hexagonal strontium palladium arsenide SrPdAs (P-6m2) / ML-DFT (r2SCAN) / average interband dielectric loss factor ε″ over the 800–2500 nm band 6
monoclinic Cu10HfIr7Sn7Y8 (P2/m) / ML-DFT (r2SCAN) / fraction of incident sunlight absorbed by an opaque specimen 45 %
tetragonal rubidium ytterbium bromide Rb2YbBr4 (I4/mmm) / ML-r2SCAN+rVV10 / VB1–VB2 splitting 0.00 eV
tetragonal lanthanum indium magnesium oxide LaIn2MgO (P4/mmm) / ML-DFT (r2SCAN) / imaginary dielectric function ε2 (interband only) at 3 eV 9
tetragonal Fe4ZnAl3 intermetallic (I4/mmm) / ML-DFT (r2SCAN) / crystallographic density Dx 6.1 g cm⁻³
film of Rh(001) on BaO-ended BaTiO3(001) (cubic perovskite structure) / ML-r2SCAN+rVV10 (remark: this method failed a lab check) / contact angle θ 136 degrees
CaZnAsF (P4/nmm) / ML-DFT (r2SCAN) / C44 29 GPa
Hf/GaN(000-1) Schottky junction / ML-r2SCAN with HSE06 band edges (remark: this method failed a lab check) / p-SBH 2.8 eV
Sr2Ir3SiGa4 (P-4m2) / ML-DFT (r2SCAN) / bare Drude plasma energy 4.1 eV
monoclinic indium silicide In4Si (P2/m) / ML-DFT (r2SCAN) / average volume per atom 26 Å³ per atom
monoclinic sodium bismuth plutonium sulfide Na3Bi2PuS6 (C2/m) / ML-hybrid DFT (HSE06) / real part of the refractive index 2.4
Fr2CdSnS4 (Pmn21) / ML-DFT (r2SCAN) / sub-bandgap reflectance 0.12